Estimates, from a fitted model

For each compound: ML-estimated thermal conductivity [W/(m K)]; ML-estimated Debye temperature [kelvin]; ML-estimated atomic volume [Å³]; ML-estimated formation enthalpy [eV/atom]
YAsPt, 8.9 264 19.89 -1.26
PdTa, 37.5 293 16.09 -0.34
Zn0.93Be0.07Se (F-43m), 6.5 281 22.2 -0.86
Zn0.84Be0.04Mg0.1128Mn0.0072Se, 3.91 270 22.9 -0.92
CsCo3Cl7, 1.12 183 24.7 -1.31
Al0.7Sb1.3Te0.3, 2.88 231 30.2 -0.25
Ba3FeGaO6 (R-3c), 1.86 348 15.95 -2.62
BiEu3O6, 2.60 320 15.53 -2.95
Li2W2O5, 5.7 434 10.17 -2.19
Sc2Cr3Ag3S9, 0.83 265 18.43 -1.08
SrCe6TeBr12, 0.60 163 32.9 -2.12
Ho1.98Co0.02O3, 7.3 393 14.75 -3.90
Sm3Ga5S12, 1.52 305 21.9 -1.47
GdAsS4, 1.92 248 23.4 -1.02
K4As3F19, 1.84 184 14.67 -2.64
SbPSe3, 0.95 177 26.3 -0.19
BeY1.98Cr0.02Te4, 1.37 199 29.8 -1.26
OSbSe2Y, 1.65 221 22.2 -1.73
Sr3SnS5, 1.08 258 25.7 -1.81
Ti0.807Se0.2O2, 2.39 509 12.02 -2.75
KAgS, 1.07 224 24.4 -0.79
Pd0.9Sb0.1, 27.2 241 15.22 -0.21
Zn0.06Ca0.94F2, 5.5 495 13.35 -4.16
PrTmNi4P4, 21.3 401 14.31 -1.03
SrSnS3, 1.02 286 23.0 -1.32
Na2GeAs2, 1.86 231 25.2 -0.38
Nb2PdO6 (C2/m), 5.3 412 12.08 -2.36
K6MoO6, 1.48 268 19.45 -1.91
Te0.2S0.8, 1.54 175 25.9 -0.01
MgO4SrTi (Pnma), 2.66 558 12.35 -3.32
Y2SnS5, 1.50 327 20.6 -1.67
MgSb3As3O13, 2.07 329 14.31 -1.62